{"formula": "Ge5MnIr6", "sg": "I41/a", "xc": "ML-r2SCAN", "longitudinal acoustic velocity [km s⁻¹]": 4.54}
{"formula": "Pt8Ga", "sg": "I4/mmm", "xc": "ML-r2SCAN", "longitudinal acoustic velocity [km s⁻¹]": 4.17}
{"formula": "Ta₂Cs₃Cl₉", "sg": "P6₃/mmc, #194", "xc": "ML-r2SCAN+rVV10", "longitudinal acoustic velocity [km s⁻¹]": 2.53}
{"formula": "C₄H₈ClMgOS", "sg": "P2₁/c, #14", "xc": "ML-r2SCAN+rVV10", "longitudinal acoustic velocity [km s⁻¹]": 4.09}
{"formula": "CrRuIrGa", "sg": "F-43m", "xc": "ML-r2SCAN", "longitudinal acoustic velocity [km s⁻¹]": 5.85}
{"formula": "AgCu₄Pt₃", "sg": "I4/mmm, #139", "xc": "ML-r2SCAN", "longitudinal acoustic velocity [km s⁻¹]": 4.29}
{"formula": "Ba2Sr4Pd", "sg": "P2/m", "xc": "ML-r2SCAN", "longitudinal acoustic velocity [km s⁻¹]": 2.61}
{"formula": "Al₂Cr₃B₂", "sg": "Cmmm, #65", "xc": "ML-r2SCAN", "longitudinal acoustic velocity [km s⁻¹]": 8.25}
{"formula": "Nb12VAl3", "sg": "Pmmm", "xc": "ML-r2SCAN", "longitudinal acoustic velocity [km s⁻¹]": 5.80}
{"formula": "Ti₂MgSi₄O₁₂", "sg": "C2, #5", "xc": "ML-r2SCAN+U", "longitudinal acoustic velocity [km s⁻¹]": 8.40}
{"formula": "ammonium hexachloroplatinate(IV)", "sg": "Fm-3m, #225", "xc": "ML-r2SCAN+rVV10", "longitudinal acoustic velocity [km s⁻¹]": 3.49}
{"formula": "Sc3Pt4In", "sg": "R-3m", "xc": "ML-r2SCAN", "longitudinal acoustic velocity [km s⁻¹]": 4.03}